ML-r²SCAN predicts that the (111) surface of AgAl (space group Pm-3m) has a surface energy of 0.7 J/m².
ML-r2SCAN+rVV10 gives non-crystalline Si26.4Al11.8O44.5N17.3 (remark: a learned potential made the glass) a Young's modulus of 132 GPa.
ML-r²SCAN predicts that La3Sc7Si2Sn2Ge (space group #8) has an estimated band gap of 0.0 eV.
ML-r2SCAN+rVV10 with HSE06 band edges gives I4/mmm Cs2HgO2(001) on F-43m InAs(110) a valence offset (film less substrate) of 0.3 eV.
ML-r²SCAN gives La2Ni3Ir (space group #19) an estimated band gap of 0.0 eV.
ML-r²SCAN predicts that TiCrRhZn (space group #216) has a formation energy of -0.5 eV per atom.
ML-r²SCAN gives the (101) surface of Lu2Zr2O7 (space group P41212) a surface energy of 1.3 J/m².
an ML model of an optimally tuned hybrid with spin-orbit coupling gives Mg4Ga2Si2HgP8 (space group C2/c) an estimated band gap of 2.2 eV.
ML-r²SCAN gives Ca2CePaP4 (space group #14) a plasma frequency of 0.9 eV.
ML-PBEsol+U predicts that Co3Mn(PO4)4 (space group #6) has a static dielectric constant of 11.
ML-r²SCAN gives NdOs4As12 (space group #204) a plasma frequency of 1.8 eV.
ML-r2SCAN+U gives MgV3O9 (space group #15) an electron effective mass of 7 electron masses.